Machine-learning estimates, not calculations

{"compound": "anatase TiO2", "space_group": "I41/amd", "system": "complex of one Mo atom in place of a host Ti atom and K occupying one Ti site at nearest-neighbour separation", "method": "ML-estimated HSE06", "neutral-state association energy [eV]": 3.87}
{"compound": "bixbyite In2O3", "system": "Si occupying one In site with Cd occupying one In site as its nearest neighbour", "method": "ML-predicted HSE06", "pair binding energy (Cd_In(+1) + Si_In(+1) → Cd_In–Si_In(+2)) [eV]": 0.46}
{"compound": "wurtzite AlN", "system": "single Ge atom replacing Al next to a single O interstitial", "method": "estimated HSE06", "charge-neutral pair binding energy [eV]": 2.18}
{"compound": "GaSb", "space_group": "F-43m", "system": "O migration by the interstitial mechanism, zinc-blende, charge -2", "method": "surrogate r2SCAN", "migration barrier [eV]": 1.56}
{"compound": "4H-SiC", "space_group": "P63mc", "system": "Cl_C-Cl_i complex", "method": "ML-estimated HSE06", "remark": "shallow levels aren't counted", "ε(+2/+1) above the valence band maximum [eV]": 2.27}
{"compound": "Si-I", "system": "Sb on Si's site next to interstitial Cr", "method": "ML-HSE06", "binding energy of the pair in charge state +2 [eV]": -0.36}
{"compound": "zinc-blende InP", "space_group": "F-43m", "system": "complex of a single Ge atom replacing In and an interstitial O atom at nearest-neighbour separation", "method": "surrogate HSE06", "binding energy (attraction positive) for Ge_In(+1) + O_i(0) → Ge_In–O_i(+1) [eV]": 0.23}
{"compound": "Sc2O3", "space_group": "Ia-3", "system": "interstitial W diffusion, bixbyite, charge +2", "method": "surrogate HSE06", "migration energy [eV]": 2.4}
{"compound": "low quartz (SiO2)", "system": "Cd on Si's site next to Li on Si's site", "method": "ML-HSE06", "neutral binding energy [eV]": 3.73}
{"compound": "Al2O3", "space_group": "R-3c", "system": "O-site I with an adjacent O vacancy [-1], corundum", "method": "estimated r2SCAN", "kinetic barrier to long-range diffusion [eV]": 5.36}
{"compound": "monoclinic Ga2O3", "system": "complex of substitutional Mo on the Ga sublattice and a Mo atom occupying a Ga site", "method": "estimated HSE06", "remark": "shallow levels aren't counted", "+1/0 level relative to the VBM [eV]": 3.07}
{"compound": "hexagonal La2O3", "system": "complex of Na substituting for La and the C-on-O substitution at nearest-neighbour separation", "method": "estimated HSE06", "remark": "shallow levels aren't counted", "location of ε(0/-2) above the valence band edge [eV]": 3.48}
{"compound": "monoclinic zirconia", "system": "vanadium in an interstitial position complexed with H in an interstitial position", "method": "estimated HSE", "remark": "shallow levels aren't counted", "transition level above valence band (0/-1) [eV]": 4.53}
{"compound": "bixbyite Y2O3", "system": "In on Y's site next to Zn on Y's site", "method": "ML-estimated HSE06", "remark": "shallow levels aren't counted", "energy of the +1/0 transition below the conduction band bottom [eV]": 4.72}
{"compound": "monoclinic HfO2", "system": "substitutional Mn on the Hf site and Mg at a site normally held by Hf on neighbouring sites", "method": "ML-predicted HSE06", "fixed-charge binding energy for Mg_Hf(-2) + Mn_Hf(-3) → Mg_Hf–Mn_Hf(-5) [eV]": -1.15}
{"compound": "2H-MoS2", "system": "substitutional Mn on the Mo sublattice beside As at a Mo site", "method": "ML-estimated HSE06", "remark": "shallow levels aren't counted", "0/-1 ionization level above the VBM [eV]": 0.82}
{"compound": "quartz-type GeO2", "system": "Zn-on-Ge substitution and the Mn_i defect on neighbouring sites", "method": "ML-predicted HSE06", "E_B (neutral) [eV]": 6.62}
{"compound": "BN", "space_group": "F-43m", "system": "nearest-neighbour pair of F at a site normally held by N and the Ta-on-B substitution", "method": "ML-predicted HSE06", "binding energy for F_N(0) + Ta_B(-1) → F_N–Ta_B(-1) [eV]": 3.9}
{"compound": "rutile SnO2", "system": "+2 state of mobile interstitial Cd", "method": "ML-r2SCAN", "kinetic barrier to long-range diffusion [eV]": 0.25}
{"compound": "fluorite CaF2", "system": "vacancy of F next to interstitial Mn", "method": "ML-predicted HSE06", "remark": "shallow levels aren't counted", "ε(+1/0) referenced to the valence band edge [eV]": 7.33}
{"compound": "orthorhombic Si2N2O", "system": "first-neighbour pair formed by an extra Fe atom between lattice sites and a single C atom replacing N", "method": "ML-HSE06", "complex binding energy, C_N(-1) + Fe_i(0) → C_N–Fe_i(-1) [eV]": 0.38}
{"compound": "InGaZnO4", "space_group": "P2/m", "system": "Hf_In-Re_Ga pair, an ordered alloy", "method": "ML-predicted HSE06", "association energy for Hf_In(+1) + Re_Ga(+1) → Hf_In–Re_Ga(+2) [eV]": -0.15}
{"compound": "HfSiO4", "space_group": "I41/amd", "system": "Ga on Hf's site next to P on Si's site", "method": "ML-HSE06", "remark": "shallow levels aren't counted", "transition level for +1/0 relative to the VBM [eV]": 0.34}
{"compound": "ZnO", "space_group": "P63mc", "system": "Ti migration by the vacancy mechanism, wurtzite, on Zn's site, paired with a vacancy of Zn, charge 0", "method": "surrogate HSE06", "rate-limiting migration barrier [eV]": 1.56}